Calculated results with some random noise added

Task: estimate the approximate HSE06 result for an extra, interstitial oxygen atom next to an oxygen atom at an interstitial site in hexagonal La2O3 in P-3m1.
Answer: position of the -2/-4 level above the VBM 2.43 eV

Q: What does approximate HSE06 give for a complex of one Ti atom in place of a host Hf atom and Sn at a site normally held by Hf at nearest-neighbour separation in monoclinic HfO2?
A: The position of the +1/0 level above the VBM is 0.87 eV.

Q: What does approximate HSE06 give for Ca occupying one Ga site with P substituting for N as its nearest neighbour in wurtzite GaN (remark: Ca_Ga–P_N can rearrange into a lower defect)?
A: The 0/-1 charge-state transition energy above the VBM is 1.46 eV.

Task: estimate the approximate r2SCAN result for interstitial Ge atoms, q = +2 in C (diamond-cubic).
Answer: rate-limiting migration barrier (in all three dimensions) 5.5 eV

Q: What does approximate HSE06 give for C on N's site next to Mg on B's site in bulk hexagonal BN?
A: The thermodynamic charge transition level (+1/0) from the valence band is 1.29 eV.

Q: What does approximate r2SCAN give for Br in interstitial configuration, q = +1 in GaP (zinc-blende)?
A: The migration barrier (in all three dimensions) is 0.69 eV.

Q: What does approximate HSE06 give for S on interstitial sites [+2] in TiO2 in I41/amd (anatase)?
A: The migration barrier (in all three dimensions) is 1.32 eV.

Q: What does approximate HSE06 give for the Ca_Al substitutional defect directly beside substitutional Ga on the Al site in wurtzite AlN?
A: The binding energy evaluated at the valence band's top is -0.21 eV.

Q: What does approximate HSE06 give for the nearest-neighbour configuration of the C_O substitutional defect and Be substituting for Ga in β-Ga2O3 in C2/m?
A: The distance of the -1/-2 level below the conduction band is 0.35 eV.

Q: What does approximate HSE06 give for Y on Hf's site next to a vacancy of O in HfZrO4 in Pc (an ordered alloy)?
A: The stabilization energy of the pair in Y_Hf(-1) + v_O(-2) → Y_Hf–v_O(-3) is -0.14 eV.

Q: What does approximate HSE06 give for Li substituting Zn and migrating via a Zn vacancy, q = -3 in ZnO in P63mc (wurtzite) (remark: The guest and the vacancy have formal charges of one sign, so they may repel, and be kept together only by the definition)?
A: The activation energy for migration (within the (0 0 1) plane) is 1.36 eV.

Q: What does approximate HSE06 give for substitutional Hf on the Si sublattice beside an Al_Si substitution in alpha-quartz SiO2 (remark: the host may rearrange around Al_Si–Hf_Si(+1))?
A: The transition level below conduction band (+1/0) is 7.34 eV.